Neural-network predictions.

crystal & symmetry & theory & effective mass of electrons [m₀] \\
\hline
orthorhombic PaO(BO3) & Amm2 & ML-r2SCAN & 17 \\
Zn5H21C12Br4 & P21/c & ML-r2SCAN+rVV10 & 1.3 \\
triclinic Ba2As6O11 & P1 & ML-r2SCAN & 3 \\
tetragonal CrTiMoO6 & P-421m & ML-r2SCAN+U & 1.8 \\
monoclinic La2AgF8 & C2/m & ML-r2SCAN & 12 \\
CuSc5S8 & F-43m & ML-r2SCAN & 0.7 \\
rhombohedral K15Na5Cl8F12 & R-3m & ML-r2SCAN & 0.6 \\
monoclinic Ca5MnSe6 & C2/m & ML-r2SCAN+rVV10 & 0.5 \\